Machine-learning estimates, not calculations

With ML-predicted HSE06, we obtain for Si on C's site next to Sn on C's site in C (Fd-3m) an association energy for Si_C^{0} + Sn_C^{0} + h⁺ → (Si_C-Sn_C)^{+} (> 0 is attractive) of -2 eV.
Calculations on the Ga-Si pair (Ga_N–Si_i) in beta-trisilicon tetranitride (P63/m) with surrogate HSE06 yield an association energy for Ga_N^{-} + Si_i^{0} → (Ga_N-Si_i)^{-} (> 0 is attractive) of 2.62 eV.